Machine-learning estimates, not calculations

{"formula": "4H-SiC", "case": "Mg on the Si sublattice next to Pt on the C sublattice", "xc": "ML-HSE06", "remark": "shallow levels aren't counted", "+1/0 level relative to the VBM [eV]": 0.96}
{"formula": "monoclinic HfO2", "case": "Lu on Hf's site next to Se on O's site", "xc": "surrogate HSE06", "remark": "shallow levels aren't counted", "transition level above valence band (+1/-1) [eV]": 2.15}
{"formula": "wurtzite GaN", "case": "Cu_Ga-V_Ga pair", "xc": "ML-estimated HSE06", "remark": "shallow levels aren't counted", "transition level above valence band (-3/-4) [eV]": 2.63}
{"formula": "beta-Si3N4", "case": "nearest-neighbor pair of substitutional Ta on the Si sublattice and a Sn_Si substitution", "xc": "ML-predicted HSE06", "remark": "shallow levels aren't counted", "energy of the -1/-2 transition above the valence band top [eV]": 4.52}
{"formula": "α-Al2O3", "case": "Re on Al's site next to a vacancy of Al", "xc": "ML-predicted HSE06", "remark": "shallow levels aren't counted", "-1/-2 ionization level above the VBM [eV]": 4.24}
{"formula": "α-quartz SiO2", "case": "Li_Si-N_i pair", "xc": "ML-HSE06", "remark": "shallow levels aren't counted", "thermodynamic -2/-3 level above the valence band [eV]": 6.38}
{"formula": "β-Ga2O3", "case": "La at a site normally held by Ga and Li on the Ga sublattice side by side", "xc": "estimated HSE06", "remark": "shallow levels aren't counted", "thermodynamic charge transition level (+1/0) from the valence band [eV]": 1.17}
{"formula": "wurtzite AlN", "case": "substitutional Sn on the Al sublattice paired with interstitial Mn", "xc": "surrogate HSE06", "remark": "shallow levels aren't counted", "transition level for 0/-1 relative to the VBM [eV]": 4.39}
{"formula": "MgO", "sg": "Fm-3m", "case": "As on O's site next to Zr on Mg's site", "xc": "estimated HSE06", "remark": "shallow levels aren't counted", "transition level above valence band (+4/+3) [eV]": 0.53}
{"formula": "BN", "sg": "F-43m", "case": "nearest-neighbor pair of phosphorus at a nitrogen site and magnesium in place of one boron atom", "xc": "ML-HSE06", "remark": "shallow levels aren't counted", "transition level above valence band (0/-1) [eV]": 2.19}